Neural-network predictions

When scandium oxysulphide (P21, monoclinic) (temperature: 300) is calculated with ML-r2SCAN, the directionally averaged lattice thermal conductivity κl at 300 K for a monoisotopic composition (Peierls–Boltzmann equation, r2SCAN) is 8.4 W/m-K.
When Li2CdSiSe4 (Pmn21) (temperature: 300) is calculated with ML-r2SCAN, the directionally averaged lattice thermal conductivity κl at 300 K for a monoisotopic composition (Peierls–Boltzmann equation, r2SCAN) is 3.4 W/m-K.
We ran ML-r2SCAN on BaSiTeO6 (P312, trigonal) and found that its directionally averaged lattice thermal conductivity κl at 300 K for a monoisotopic composition (Peierls–Boltzmann equation, r2SCAN) is 9.1 W/m-K.
When Sr2ScTaO6 (C2/m, monoclinic) (evaluated at temperature T = 300 K) is calculated with ML-r2SCAN, the lattice thermal conductivity κ_pure of isotopically pure material is 3.21 W/m-K.
When SrBeI4 (Pnma, orthorhombic) (temperature: 300) is calculated with ML-r²SCAN+rVV10, the directionally averaged lattice thermal conductivity κl at 300 K for a monoisotopic composition (Peierls–Boltzmann equation, r2SCAN) is 0.39 W/m-K.
When K2Na4Pb3S6 (C2/c, monoclinic) (evaluated at temperature T = 300 K) is calculated with ML-r2SCAN, the lattice thermal conductivity κ_pure of isotopically pure material is 0.69 W/m-K.
We ran ML-r2SCAN on ordered GeAlBiSb2.5As0.5 (P21/m, monoclinic) (temperature: 300) and found that its directionally averaged lattice thermal conductivity κl at 300 K for a monoisotopic composition (Peierls–Boltzmann equation, r2SCAN) is 5.5 W/m-K.
When magnesium molybdate (P2/c, monoclinic) (evaluated at temperature T = 300 K) is calculated with ML-r2SCAN, the lattice thermal conductivity κ_pure of isotopically pure material is 5.8 W/m-K.